LuScO3 [P63cm] by ML-r2SCAN+rVV10 => ε(0) 15.2
Ni3Be4SrMg24O32 [I4/mmm] by ML-r2SCAN+U => shear elastic modulus 129 GPa
CdCa3Si5O14 [P321] by ML-r²SCAN => shear elastic modulus 47.5 GPa
GaAs0.9375P0.0625/In0.125Al0.875As0.6875P0.3125 on InP(001) by ML-HSE06+SOC (remark: this method failed a lab check) => valence band offset (GaAs0.9375P0.0625 relative to In0.125Al0.875As0.6875P0.3125) 0.57 eV
C13H14F2N6O2 [P-1] by ML-r2SCAN+rVV10 => bulk modulus K 14.3 GPa
monolayer α-In2Se3 (octahedral In down) on a VTe2 electrode by ML-r2SCAN+rVV10 => energy per unit area to separate the interface into unrelaxed slabs 0.26 J/m²
amorphous SiO2/HfO2 with an oxide layer of 75% Lu and 25% Ca by ML-r²SCAN (remark: a learned potential made the glass; this method failed a lab check; the HfO2 is largely crystalline) => threshold-voltage change (ΔVTH) -0.420 V
Nb3W(210) slab [Fm-3m] by ML-LDA => E_vac − EF 4.26 eV
Bi2MgO4 [Amm2] by ML-r2SCAN and r2SCAN+rVV10 => ε(0) 30.7
Mg2Sb3I [C2/c], oxygen substituting for iodine by ML-HSE06 (remark: further charges may be stable) => (+/0) donor level above the valence band 0.25 eV
Pa-3 PtP2(100) on F-43m GaP(110), fit 2 by ML-r2SCAN+rVV10 with HSE06 band edges => valence band offset (PtP2 relative to GaP) 0.04 eV
V2C [Pbcn], (111) surface by ML-r²SCAN => energy of hydrogen adsorption with the regularized-restored SCAN (r²SCAN) functional -1.22 eV
LuPd3Au3 [I-43m] by ML-r²SCAN => ΔEf -0.54 eV atom⁻¹
In2Co2NbY [Pmn21] by ML-r²SCAN => effective mass of electrons 1.60 m₀
non-crystalline Ge-Si-Se-Ga (28 at.% Si, 24 at.% Se and 5 at.% Ga, balance Ge) by an ML model of a learned potential => density 4.33 g/cc
SnTa/HfO2 by ML-r²SCAN (remark: a learned potential made the glass) => work per unit area to separate the interface without relaxation 0.53 J/m²
Zr [P63/mmc], dilute Sc dopant by ML-r²SCAN => solution energy referenced to the solute's elemental chemical potential -0.02 eV
RuMn3 [Pm-3m], manganese vacancy diffusion, path: the easiest by ML-r2SCAN on a learned potential's paths => activation energy for migration 0.81 eV
monolayer SnS2 on a Cu(100) electrode by ML-r2SCAN+rVV10 with HSE06 band edges (remark: this method failed a lab check) => n-type Schottky barrier 0.47 eV
Au3NbTe4 [P-43m], Dy on Au's site, in the growth that favours it most by ML-r2SCAN+rVV10 with HSE06 band edges (remark: further charges may be stable) => E_form (EF at midgap) 2.76 eV
MgCuNaF6 [P-31c] by ML-r²SCAN => hole eff. mass 30.1 m₀
NbSi2(0001) (P6222) deposited on SiO2(10-10) (P3221) by ML-r2SCAN+rVV10 (remark: this method failed a lab check) => W_sep 2.67 J/m²
ScBO3 [P21], beryllium substituting for boron by ML-r2SCAN+rVV10 with HSE06 band edges (remark: further charges may be stable) => (0/−) acceptor level above the valence band 1.27 eV
Zr2IrAg [Fm-3m] by ML-PBEsol => bulk resistivity at room temperature 45.5 μΩ cm
Ge(110) covered by MgGa2 by ML-r²SCAN => interface energy 0.57 J/m²
LiPdSb [P63/mmc], (11-28) surface by ML-r²SCAN => E_surf 0.61 J/m²
MoY2O5 [Pnma], neutral oxygen monovacancy, O-rich by ML-r2SCAN+U => ΔEf 5.29 eV
TcLi2I6(11-20) slab [R-3] by ML-r2SCAN+rVV10 => ionisation energy 6.31 eV
Cu3Pt4NbCa2 [P-4m2] by ML-r²SCAN => bare plasma frequency ωpl 2.87 eV
Cd3(AsO4)2 [P21/c], F on O's site, in the growth that favours it most by ML-r2SCAN with HSE06 band edges (remark: further charges may be stable) => E_form (EF at midgap) -0.28 eV
GaSb–AlAsP (43.75% P) heterointerface (substrate: GaP(001)) by ML-HSE06+SOC (remark: this method failed a lab check) => valence band offset (GaSb relative to AlAs0.5625P0.4375) 2.00 eV
glassy 20.5La2O3·31.3HfO2·27.7TiO2·20.5SiO2 by ML-r²SCAN (remark: a learned potential made the glass) => total dielectric constant (electronic + ionic) 19.0